Y3Sc9Co3Ge7 [Pnma] by ML-r²SCAN (remark: without LO-TO splitting) -> highest-frequency Γ mode without LO–TO splitting 294 1/cm
Fe1 H8 Li2 Mg2 [Pbam] by ML-r²SCAN (remark: without LO-TO splitting) -> highest-frequency Γ mode without LO–TO splitting 1867 1/cm
Cl3 H6 O6 Y1 Zn3 [P$\bar{3}$m1] by ML-r²SCAN (remark: without LO-TO splitting) -> highest-frequency Γ mode without LO–TO splitting 3775 1/cm
CsNdS2 [R-3m] by ML-r2SCAN+rVV10 (remark: without LO-TO splitting) -> highest-frequency Γ mode without LO–TO splitting 263 1/cm